Ag3Pd4P3 in Pnma was studied in ML-DFT-r2SCAN, where its interband contribution to ε2 at 3 eV equals 10.
Within ML-DFT-r2SCAN, Ba4HfTl2Ge3O13 in C2 is found to have an energy of zero-point lattice vibrations of 54 meV per atom.
A neutral cobalt monovacancy in LaCo9Si4 in I4/mcm (Co-rich) was studied in ML-DFT-r2SCAN, where its formation energy before geometry optimization equals 1.4 eV.
Within ML-r²SCAN+rVV10, BiSb3Te6 in R3m (at 300 K) is found to have a median lifetime of the phonons responsible for heat conduction of 13 ps.
Within ML-r²SCAN with HSE06 band edges, Sr on Ag's site in AgCu2SbS4 in I-42m (remark: further charges may be stable) is found to have a transition level ε(+/0) measured down from the CBM of 0.0 eV.
Within ML-DFT-r2SCAN, Mg2NiSn4 in Pmmm is found to have a Re εr at 633 nm wavelength of -15.
Within ML-DFT-r2SCAN, LaCuSiN in P4/nmm is found to have a cell volume per atom of 16 A^3/atom.
Sr3PrCd3P3H6 in R-3m was studied in ML-DFT-r2SCAN, where its phonon free energy at 100 K equals 76 meV per atom.
Within ML-DFT-r2SCAN, Sc5Rh4Pt in P4/mmm is found to have an elastic stiffness C13 of 122 GPa.
Within ML-r²SCAN, against HSE06's band edges, tungsten incorporated on the tantalum sublattice in lithium tantalate in R3c is found to have a depth ΔE of the deepest defect level from the closer of Ec and Ev of 1.3 eV.
GaSn3Ir9Pt3 in P4/mmm was studied in ML-DFT-r2SCAN, where its product of resistivity and electron mean free path along the most favourable axis equals 13 ×10⁻¹⁶ Ω m².
Within ML-r²SCAN+rVV10 shifted to the HSE06 gap, Np2O3H4 in P-1 is found to have a n(0) of 2.2.
Within ML-DFT-HSE06, germanium incorporated on the indium sublattice in indium antimonide in P6_3mc (remark: further charges may be stable) is found to have a transition level ε(+/0) measured down from the CBM of 0.0 eV.
Within ML-r²SCAN+SOC, K2CaCe2S6 in C2/m is found to have a conduction-band spin-splitting coefficient α of 0.000 eV Å.
Be3Sb2P4 in P1 was studied in ML-r²SCAN+rVV10, where its θD equals 439 K.
Within ML-r²SCAN+rVV10, Zn2Ga5Ge2Bi10 in C2/m is found to have an absorption cross section per unit volume of a small sphere in water from 400 to 700 nm of 9 μm²/μm³.
Within ML-DFT-r2SCAN, CuPtZnS4 in Imma is found to have a SOC-corrected formation energy of -0.5 eV atom⁻¹.
Fr2PaF7 in C2/c was studied in ML-r²SCAN shifted to the HSE06 gap, where its refractive index at a wavelength of 589 nm equals 1.6.
Within ML-DFT-r2SCAN, Y2Mg3Bi6Pd9 in P6/mmm is found to have a specific heat at constant volume at 298 K of 0.20 J/g·K.
Ti8Tc3Ni5 in Pm-3m was studied in ML-DFT-r2SCAN, where its energetic preference for ferromagnetism over the lowest-lying alternative ordering equals -1 meV per magnetic atom.
Ca3Sr4O7 in Immm was studied in ML-DFT-HSE06, where its double refraction equals 0.00.
Within ML-DFT-r2SCAN, Cd3AuTe in P21/m is found to have an interband contribution to ε2 at 1.25 eV of 20.
Within ML-r²SCAN+U, CoOsF6 in P-31c (at 300 K) is found to have a median lifetime of the phonons responsible for heat conduction of 9 ps.
CaCdIn2Bi2Cl12 in P-31c was studied in ML-r²SCAN+rVV10 shifted to the HSE06 gap, where its absorption coefficient at 589 nm from direct transitions equals 0 per μm.